Properties predicted by machine learning (not first-principles results).

ML-HSE06 run on Ca3GaN3 (R3m) finished: predicted band gap = 2.06 eV
ML-HSE06 run on KRbSiCl₃ (#146) finished: predicted band gap = 3.08 eV
ML-HSE06 run on In₂GeS₆ (#1) finished: predicted band gap = 2.50 eV
ML-HSE06 run on AgY2Rh3O8 (R3m) finished: predicted band gap = 2.39 eV
ML-GW (G0W0@r2SCAN) run on LiLuTi₂O₆ (#62) finished: predicted band gap = 4.97 eV
ML-HSE06+D3 run on PoGaSbSe (#5) finished: predicted band gap = 0.81 eV
ML-HSE06 run on Cd₃CoSe₄ (#26) finished: predicted band gap = 1.95 eV
ML-HSE06 run on CuBe₂SnSe₄ (#121) finished: predicted band gap = 0.00 eV
ML-HSE06 run on HgMn(SGeN)₄ (#82) finished: predicted band gap = 2.61 eV
ML-HSE06 run on Hf₂SiO₆ (#13) finished: predicted band gap = 6.46 eV
ML-HSE06 run on CaY₃Te₃I₂ (#160) finished: predicted band gap = 0.00 eV
ML-HSE06 run on Hf9Zr4C9Cl8 (P3m1) finished: predicted band gap = 0.00 eV
ML-DD-RSH-CAM with spin-orbit coupling run on Be₂SeTe (#33) finished: predicted band gap = 3.41 eV
ML-HSE06 run on Li₄BiInO₆ (#13) finished: predicted band gap = 3.19 eV
ML-HSE06 run on Mg₄Hg₂Te₃Se₃ (#144) finished: predicted band gap = 1.72 eV
ML-HSE06 run on KSc₂Ti₂CoSe₃S₄ (#11) finished: predicted band gap = 0.73 eV
ML-HSE06 run on Li₄ICl₃ (#31) finished: predicted band gap = 6.07 eV
ML-HSE06 run on Cs₃K₃CdCl₈ (#166) finished: predicted band gap = 5.49 eV
ML-HSE06 run on KNpS₃ (#63) finished: predicted band gap = 1.11 eV
ML-HSE06 run on Na2AgF3 (P-3m1) finished: predicted band gap = 3.90 eV
ML-HSE06 run on SrMg₄Te₅ (#198) finished: predicted band gap = 3.01 eV
ML-HSE06 run on Lu₇ThV₅Re₂AuB₃₂ (#6) finished: predicted band gap = 0.00 eV
ML-HSE06 run on Mn5Ga2Si (I4/mmm) finished: predicted band gap = 0.00 eV
ML-HSE06 run on Zn₅Co₂O₈ (#160) finished: predicted band gap = 2.15 eV
ML-HSE06 run on Na₄(SeO₄)₂·3H₂O (#43) finished: predicted band gap = 6.02 eV
ML-HSE06 run on Sr2AlSbO6 (Fm-3m) finished: predicted band gap = 4.16 eV
ML-HSE06 run on Ho₂SrO₄ (#12) (remark: 4f levels left out) finished: predicted band gap = 5.02 eV
ML-HSEsol run on CsKSrGeSe₄ (#42) finished: predicted band gap = 2.89 eV
ML-HSE06 run on LiDyO₂ (#166) (remark: 4f levels left out) finished: predicted band gap = 5.86 eV
ML-HSE06 run on C₄H₁₂B₁₀O₄ (#2) finished: predicted band gap = 6.03 eV
ML-HSE06 run on Sc₈CaDy₃As₈ (#12) (remark: 4f levels left out) finished: predicted band gap = 0.00 eV
ML-HSE06 run on Na₂UO₄ (#12) finished: predicted band gap = 3.90 eV